Estimated by a model fitted to DFT

I4/mcm CuAl2(101) on I-42m Cu2CdGeTe4(103)
functional: ML-predicted r2SCAN+rVV10
remark: this method failed a lab check: work of separation
ideal work of separation: 1.4 J/m2